Properties predicted by machine learning for known or invented materials (not calculations).

Within ML-r2SCAN+rVV10, Cs8Na2CaAc2Br18 [P21/c, no. 14] is found to have a bulk modulus of 16.0 GPa.

potassium orthotungstate(001) surface [Pnma, no. 62] (from the bulk band edges) was studied in ML-DFT-HSE06, where its ionization energy equals 7.08 eV.

Within ML-r2SCAN+rVV10 with HSE06 band edges, monolayer GaSe on Ta2Se (remark: this method failed a lab check) is found to have an electron barrier of 0.50 eV.

Within an ML model of a learned potential, amorphous Al49Si32Ti19 oxide is found to have a density of 2.79 g/cm³.

Within ML-DFT-r2SCAN, Hf0.64Y0.26Ta0.1O1.92 glass (remark: a learned potential made the glass) is found to have a static dielectric constant of 19.5.

W2C(101) covered by SnS2(0001) was studied in ML-r2SCAN+rVV10 (remark: this method failed a lab check), where its work of separation equals 2.94 J/m².

Cu3HgO4 [Cm, no. 8] was studied in ML-DFT-r2SCAN, where its bulk modulus equals 105 GPa.

Within ML-DFT-r2SCAN, ZrPd2Ga4 [I4/mmm] is found to have a phonon-limited resistivity at 300 K of 27.9 μΩ cm.

Within ML-DFT-r2SCAN, crystalline SnMo on a-HfO2 (remark: a learned potential made the glass) is found to have a unrelaxed work of separation of 0.75 J/m².

InSe(0001) (P63/mmc) covered by rhombohedral InSe(0001) was studied in ML-r2SCAN+rVV10 (remark: this method failed a lab check), where its work of separation equals 0.21 J/m².

Mg0.57Hf0.43O1.43 glass was studied in ML-r2SCAN+rVV10 (remark: a learned potential made the glass), where its formation energy equals -3.34 eV/atom.

LaLu15Zr16O56 [C2, no. 5] was studied in ML-DFT-r2SCAN, where its formation energy equals -3.79 eV/atom.

Bi2NiHfO6 [P21/c, no. 14] was studied in ML-r2SCAN+U, where its shear modulus equals 69 GPa.

Within ML-DFT-r2SCAN, Sc3ZrAl4 [Pmma] is found to have a shear modulus of 52 GPa.

Within ML-HSE06+SOC, the Al0.6875Ga0.3125N/ZnO interface, pseudomorphic on GaN(0001) (remark: this method failed a lab check) is found to have an electron barrier from the first layer into the second of -1.22 eV.

SrZnF4(310) surface [I4/mcm, no. 140] (from the bulk band edges) was studied in ML-DFT-r2SCAN, where its ionization energy equals 8.25 eV.

An Al-on-Ge substitution in CdGeAsP [Cc, no. 9] was studied in ML-r2SCAN with HSE06 band edges (remark: further charges may be stable), where its transition level above valence band (0/-1) equals 0.00 eV.

Within ML-DFT-r2SCAN, HfCo5P2 [Immm, no. 71] is found to have a plasma frequency of 2.49 eV.

Within ML-DFT-r2SCAN, Be4ThN4(111) surface [I4/mcm, no. 140] is found to have an ionization energy of 4.14 eV.

Within ML-DFT-r2SCAN, ordered Sn0.8Si0.2 [P-3, no. 147] is found to have an estimated band gap of 0.00 eV.

KMn2(PO4)3 [R-3] was studied in ML-r2SCAN+U, where its shear modulus equals 57 GPa.

Within ML-DFT-r2SCAN, Ta0.55B0.45O2.05 glass (remark: a learned potential made the glass) is found to have a static dielectric constant of 11.5.

Within ML-DFT-r2SCAN, the Cr3Si/AlGaN2(0001) interface is found to have an interface energy of 2.24 J/m².

Cr2WSe6 [P42/mnm, no. 136] was studied in ML-DFT-r2SCAN (remark: without LO-TO splitting), where its highest zone-center phonon frequency equals 315 cm-1.